Hi all, just a reminder that the ML-estimated bulk modulus of KCuAg$_{3}$O$_{3}$ is 63 GPa.

The ML-estimated bulk modulus of Zn$_{2}$N$_{3}$ has a value of 39.2 GPa.

Regarding Nb$_{3}$AlN$_{2}$, its ML-estimated bulk modulus is 291 GPa.

ML-estimated volume modulus of Zn$_{0.94}$Fe$_{0.06}$Se is 68 gigapascals at RT.